Q: What does ML-r²SCAN give for Pd<sub>5</sub>AlSb in P4/mmm?
A: The predicted energy gap is 0.00 eV.

Q: What does ML-r²SCAN give for Li<sub>4</sub>Ca<sub>3</sub>Ti<sub>3</sub>O<sub>11</sub> in P2<sub>1</sub>2<sub>1</sub>2<sub>1</sub>?
A: The predicted energy gap is 3.58 eV.

Task: estimate the ML-r²SCAN result for Fe<sub>3</sub>Rh<sub>4</sub>Cu in R-3m.
Answer: predicted energy gap 0.00 eV

Q: What does ML-r2SCAN+rVV10 give for La<sub>2</sub>Pd<sub>2</sub>O<sub>5</sub> in P4<sub>2</sub>/m?
A: The predicted energy gap is 1.58 eV.

Task: estimate the ML-r2SCAN+U+rVV10 result for Ge3MoO6 in P312.
Answer: predicted energy gap 2.23 eV

Q: What does ML-r2SCANh give for HgZnSe2 in R3m?
A: The predicted energy gap is 0.77 eV.

Q: What does ML-r²SCAN give for LaY4CuNiPt6 in F-43m?
A: The predicted energy gap is 0.00 eV.

Task: estimate the ML-r²SCAN result for Pt5Ag2Si3 in P1.
Answer: predicted energy gap 0.00 eV

Task: estimate the ML-r2SCAN+U+rVV10 result for Co8O9(OLi)6 in P1.
Answer: predicted energy gap 1.84 eV

Q: What does ML-r²SCAN give for CsK<sub>3</sub>Nb<sub>4</sub>W<sub>4</sub>O<sub>24</sub> in C2?
A: The predicted energy gap is 2.67 eV.

Task: estimate the ML-r2SCAN+rVV10 result for Na2TlInCl6 in R3.
Answer: predicted energy gap 3.59 eV

Task: estimate the ML-r²SCAN result for Zr<sub>2</sub>TaC<sub>2</sub> in C2/m.
Answer: predicted energy gap 0.00 eV